Machine-learning estimates for real and hypothetical materials

Calculations on bilayer TaRhSe4 with ML-r2SCAN+rVV10 (remark: this method failed a lab check) yield an ideal work of separation of 0.341 J/m^2.

Calculations on cubic LiCrTe<sub>2</sub> (lithium chromium telluride) in No. 227 with ML-r2SCAN+rVV10 yield a formation enthalpy of -0.74 eV per atom.

Calculations on largely disordered BeIr on amorphous HfO2 with ML-r2SCAN (remark: a learned potential made the glass; this method failed a lab check) yield an effective work function (EWF) of 4.34 eV.

With ML-HSE06, we obtain for Cs3Cd2VS6 in C2/c an estimated band gap of 2.03 eV.

Calculations on the point defect Ru<sub>Cu</sub> in triclinic LaHoCu<sub>2</sub>Se<sub>4</sub> (lanthanum holmium copper selenide) in No. 2 with ML-r2SCAN with HSE06 band edges (remark: further charges may be stable; 4f levels left out) yield a (0/-) acceptor level above the valence band of 1.30 eV.

With ML-r2SCAN+U, we obtain for LaNd3Al4Co8O20 in P21/c an electron effective mass m* of 4.9 m₀.

With ML-r2SCAN+U, we obtain for tetragonal Gd<sub>3</sub>Cu<sub>2</sub>NiO<sub>12</sub> (gadolinium copper nickel oxide) in No. 98 an electron effective mass m* of 3.7 m₀.

With ML-r2SCAN, we obtain for hexagonal YZrNi<sub>8</sub>B<sub>2</sub> (yttrium zirconium nickel boride) in No. 191 an average linear thermal expansion coefficient at 300 K of 9.8 ppm/K.

Calculations on monolayer MoSi2N4 on Pt(111) with ML-r2SCAN+rVV10 yield an unrelaxed work of adhesion of 0.55 J/m^2.

Calculations on the Ag–Sn antisite pair in tetragonal intermetallic Sr<sub>2</sub>AgSn<sub>3</sub>Al<sub>4</sub> in No. 115 (charge: 0) with ML-r2SCAN yield a total energy change on exchanging the positions of two nearby atoms of -0.03 eV.

Calculations on tetragonal SrW<sub>2</sub>S<sub>6</sub> (strontium tungsten sulfide) in No. 83 with ML-r2SCAN yield a formation enthalpy of -0.96 eV per atom.

With ML-r2SCAN with HSE06 band edges, we obtain for Ga<sub>2</sub>AsSb(001) contacted by MnCu<sub>2</sub>Al (remark: this method failed a lab check) an n-type Schottky barrier height of 0.06 eV.

Calculations on orthorhombic CuPtO<sub>3</sub> (copper platinum oxide) in No. 65 with ML-r2SCAN+U (remark: without LO-TO splitting) yield a highest Γ-point phonon frequency of 695 1/cm.

Calculations on Fe on Dy's site in DyOF in R-3m with ML-HSE06 (remark: further charges may be stable; 4f levels left out) yield a (0/-) acceptor level above the valence band of 3.10 eV.

Calculations on monoclinic MgGe(PO<sub>4</sub>)<sub>2</sub> in No. 12 with ML-r2SCAN (remark: without LO-TO splitting) yield a highest Γ-point phonon frequency of 1220 1/cm.

With ML-HSE06, we obtain for amorphous S50Ta50 oxynitride with 26% N (remark: a learned potential made the glass) an estimated band gap (tail states included) of 3.30 eV.